These calculated values have been blurred a little, so none is exact

| compound | symmetry | system | theory | remark | migration barrier (in all three dimensions) [eV] |
|---|---|---|---|---|---|
| GeO2 | P42/mnm | Zr migration by the interstitial mechanism, rutile, charge +4 | approximate r2SCAN | In r2SCAN a form with the displaced host atom further from the guest, or the host further rearranged, lies up to 0.6 eV below the lowest compact form | 1.93 |